Estimates, from a fitted model

# ML-estimated C11 [gigapascals]
BiCl6Cs2Rb: 31.4
Mo3Sb5.02Ti1.98 (Im-3m): 204
Ca4AlF11: 129
Fe0.13Ni0.87: 247
Ru4Sb12Tb: 177
AgIr8Sc22: 134
Ag0.97Au0.03 (Fm-3m): 126
Na3LiI4: 28.4
Fe0.2Ni0.8F2 (P42/mnm): 143
Te0.9S0.1: 32.8
Br6Cs2SbTl: 34.0
Sn0.01Sb1.99O3: 40.0
Cd0.27Zn0.73Se: 88
InGa2As3: 110
Ag0.0295Cu2.9197Ge0.9088Te0.142: 172
Al0.81NSc0.19: 325
O4SbTm (I41/amd): 280
Pd0.8Cr0.2: 227
NaRu4Sb12 (Im-3): 167
Cs3Gd2S6Tb: 77
NbV0.99InCr0.01C (P-3m1): 293
C12Ru8Sn7Tb21 (Fm-3m): 178
Sb3YZn3: 99
Ba2NbS6Y: 111
K2SCl6 (Fm-3m): 23.3
Ga3Sb5Tl2: 78
Ti0.9Hf0.1C0.98: 507
LuSiNi2B2: 289
TiV2Zn: 164
Ga2Ge3Mg3O12: 253
MgNi2F6: 155
B2Ni2RuSi: 365